Predictions of a model fitted to DFT for possibly hypothetical materials (not simulated directly).

Q: What does ML-r2SCAN+rVV10 give for monoclinic AlBe$_{2}$SbTe$_{2}$ [#9]?
A: The hole mass is 0.42 m0.

Task: estimate the ML-r2SCAN meta-GGA result for triclinic Ca$_{6}$Sb$_{2}$O$_{11}$ [#1].
Answer: hole mass 7.8 m0

Task: estimate the ML-r2SCAN+rVV10 result for tetragonal Pb$_{2}$Sr$_{2}$TeSe$_{3}$ [#139].
Answer: hole mass 0.199 m0

Task: estimate the ML-r2SCAN meta-GGA result for monoclinic HgFeS$_{2}$ [#8].
Answer: hole mass 1.63 m0

Task: estimate the ML-r2SCAN+rVV10 result for C9H10BrIO [P-1].
Answer: hole mass 5.9 m0

Q: What does ML-r2SCAN+rVV10 give for triclinic Se$_{22}$H$_{4}$Te$_{10}$P$_{4}$O$_{2}$ [#2]?
A: The hole mass is 1.38 m0.

Q: What does ML-r2SCAN+rVV10, averaged at 300 K give for trigonal TiAc$_{2}$SO$_{4}$ [#164]?
A: The average hole effective mass is 1.42 m0.

Task: estimate the ML-r2SCAN meta-GGA result for rhombohedral CrNaOS [#160].
Answer: hole mass 3.4 m0

Q: What does ML-r2SCAN meta-GGA give for tetragonal AgLiAt$_{2}$ [#113]?
A: The hole mass is 0.97 m0.

Q: What does ML-r2SCAN meta-GGA give for Li7Ta4Cu2Tc2Pb4N15 [P21/m]?
A: The hole mass is 0.78 m0.

Task: estimate the ML-r2SCAN meta-GGA result for orthorhombic Ta$_{2}$LiNaO$_{6}$ [#63].
Answer: hole mass 2.55 m0

Task: estimate the ML-r2SCAN+rVV10 result for Sr9UNiGe2Se7 [P4bm].
Answer: hole mass 1.44 m0